Surrogate-model predictions

1. Zr5Te4(110)/Ni(111): ML-estimated r2SCAN+rVV10 separation work 2.1 J m⁻²
2. Fe4N(110)/Bi3Se4(0001): ML-estimated r2SCAN+rVV10 separation work 2.1 J m⁻²